Estimated by a model fitted to DFT

surrogate r²SCAN+rVV10 gives a Ge2ON2 (110) [Cmc2_1]/PtO2 (010) [Pnnm] stack a work of separation of 1.71 J/m².
surrogate r²SCAN+rVV10 gives a Ti (0001) [P6_3/mmc]/InTaO4 (010) [P2/c] stack (remark: this method failed a lab check: work of separation) a work of separation of 3.62 J/m².